# A fitted model's guesses (not calculations)

Calculations on nickel monoaluminide (110) bonded to yttrium orthovanadate (100) with ML-r²SCAN+rVV10 with HSE06 band edges yield a Schottky barrier Φn of 0.31 eV.

With ML-r²SCAN, we obtain for Sc2Fe3Si4 [P21/c] a ħω_p of 1.57 eV.

With ML-r²SCAN, we obtain for TaPd2 on an aluminum arsenide (110) substrate a γ_int of 0.74 J/m^2.

With ML-r²SCAN+U+rVV10, we obtain for K2CrBr4 [C2/m] an effective mass of a hole (m*h) of 6.9 m_0.

With ML-r²SCAN, we obtain for amorphous Si22.2Ba10.5Y4.9O62.3 (remark: a learned potential made the glass) an εs of 9.2.

With ML-r²SCAN, we obtain for In8SbP7 [F-43m] an optical dielectric constant calculated with r2SCAN of 10.7.

With ML-r²SCAN, we obtain for Y14Co18Ru3 [C2] a ħω_p of 1.58 eV.

Calculations on GaAs/Hg0.375Zn0.4375Cd0.1875S on In0.625Al0.375As(001) with ML-HSE06 + spin-orbit coupling (remark: this method failed a lab check) yield a conduction band offset ΔEc (positive if lower in the first layer) of -0.29 eV.